compound & symmetry & system & theory & remark & result \\
\hline
AlY₂InO₆ & C2/c, monoclinic & (100) facet & ML-r2SCAN & - & surface energy 1.32 J m⁻² \\
AgAcCaSeS₂ & Pnma, orthorhombic & (001) facet & ML-r2SCAN & - & ionization energy 4.74 eV \\
La₃In contact on GaAs (001) & - & - & ML-r2SCAN with HSE06 band edges & this method failed a lab check & Schottky barrier Φn 0.19 eV \\
PbZrₓHf₁₋ₓO₃ (x = 0.25)–LaScₓY₁₋ₓO₃ (x = 0.25) heterointerface, (001) orientation, at the in-plane lattice constant of BaHf₀.₅Sn₀.₅O₃ & - & - & an ML model of a dielectric-dependent hybrid+SOC & this method failed a lab check & VBO (PbZr₀.₂₅Hf₀.₇₅O₃ relative to LaSc₀.₂₅Y₀.₇₅O₃) 0.66 eV \\
GaTlAs₂ & I4̄2d, tetragonal & - & ML-r2SCAN+rVV10 & - & bulk modulus K 61 GPa \\
Be₃Al deposited on a-SiO₂ & - & - & ML-r2SCAN & a learned potential made the glass & work of adhesion Wad for rigid separation 1.45 J m⁻² \\
B₂IrSbO₆ & Fddd, orthorhombic & - & ML-r2SCAN+U & - & mh* 2.19 m_0 \\
Ti₇Ga₄O₂₀ & C2/m, monoclinic & (001) facet, from the bulk band edges & ML-r2SCAN & - & ionization energy 7.33 eV \\
Al₃ZnLaAs₄O & P3m1, trigonal & (112̄0) facet, from the bulk band edges & ML-r2SCAN & - & ionization energy 4.85 eV \\
Sr2Ti6O13 & C2/m & (001) surface, from the bulk band edges & ML-HSE06 & - & ionization energy 3.33 eV \\
Fe₆WZr₅ & Cmmm, orthorhombic & - & ML-r2SCAN & - & ωp 3.59 eV \\
hexagonal Hf (101̄1) contact to orthorhombic MgSiN₂ (100) & - & - & ML-r2SCAN+rVV10 with HSE06 band edges & this method failed a lab check & Schottky barrier Φn 2.51 eV \\
Sc3Cu3P4 & I-43d & - & ML-r2SCAN & - & ε(0) 33.4 \\
rhombohedral KLuS₂ (0001)/tetragonal CuInS₂ (101) heterojunction & - & - & ML-r2SCAN+rVV10 with HSE06 band edges & - & VBO (KLuS₂ relative to CuInS₂) 0.96 eV \\
Cu₃K₂Se₃ & Cmc2₁, orthorhombic & (310) facet & ML-r2SCAN & - & work function 4.05 eV \\
In₀.₁₈₇₅Ga₀.₈₁₂₅As₀.₁₈₇₅P₀.₈₁₂₅–ZnSe heterointerface, (110) orientation, at the in-plane lattice constant of GaAs & - & - & ML-HSE06+SOC & this method failed a lab check & CBO (ZnSe relative to In₀.₁₈₇₅Ga₀.₈₁₂₅As₀.₁₈₇₅P₀.₈₁₂₅) -0.10 eV \\
cubic InSb (110)/tetragonal ZnF₂ (100) heterojunction & - & - & ML-r2SCAN+rVV10 with HSE06 band edges & - & VBO (InSb relative to ZnF₂) 4.90 eV \\
SnSbSe₂I & P321, trigonal & - & ML-r2SCAN+rVV10 & - & predicted E_gap 0.80 eV \\
HfW deposited on a-HfO₂ & - & - & ML-r2SCAN & a learned potential made the glass & work of adhesion Wad for rigid separation 3.71 J m⁻² \\
PrSbO4 & C2/c & F on O's site & ML-r2SCAN with HSE06 band edges & further charges may be stable; 4f levels left out & charge-state transition level (0/1+) referenced to the VBM 3.66 eV \\
La₂O₃ & P3̄m1, trigonal & niobium at the lanthanum position (Nb_La) & ML-r2SCAN & further charges may be stable & charge-state transition level (0/1+) referenced to the VBM 3.95 eV \\
Cd₇CaO₈ & F4̄3m, cubic & - & ML-r2SCAN & - & electronic dielectric permittivity εel (r2SCAN meta-GGA) 5.19 \\
non-crystalline 63SiO₂–18.2Al₂O₃–15.8TiO₂–3Ta₂O₅ (mol%) & - & - & ML-HSE06 & a learned potential made the glass & predicted bandgap with tail states 4.50 eV \\
Gd₂SnO₇C & P1̄, triclinic & - & ML-r2SCAN & - & mh* 6.7 m_0 \\
La₄SrAs₂Se₂S & I4/mmm, tetragonal & - & ML-r2SCAN+rVV10 & - & E_f -2.14 eV/atom \\
Cr₃Tl₃CsTe₃ & Immm, orthorhombic & (001) facet & ML-r2SCAN+rVV10 & - & work function 2.42 eV \\
Zr-ended SrZrO₃ (101) (orthorhombic perovskite structure)/Sb (0001) interface & - & - & ML-r2SCAN+rVV10 & this method failed a lab check & work of interfacial separation per unit area 0.41 J m⁻² \\
tetragonal Zr₅Te₄ (110) contact to defect chalcopyrite ZnAl₂Se₄ (100) & - & - & ML-r2SCAN+rVV10 with HSE06 band edges & this method failed a lab check & Schottky barrier Φn 0.74 eV \\
ZrNiCuAl & P-3m1 & (0001) surface & ML-r2SCAN & - & surface energy 2.05 J m⁻² \\
CuSrSF & P4/nmm, tetragonal & oxygen at the fluorine position (O_F) & ML-HSE06 & further charges may be stable & charge-state transition level (1−/0) referenced to the VBM 0.08 eV \\
non-crystalline 46B₂O₃–42Ta₂O₅–12La₂O₃ (mol%) & - & - & ML-r2SCAN & a learned potential made the glass & static dielectric constant ε0 12.2 \\
Fe₂V₁₀Al₁₂Mn₈Ti₃ & P3m1, trigonal & - & ML-r2SCAN & - & ωp 1.71 eV \\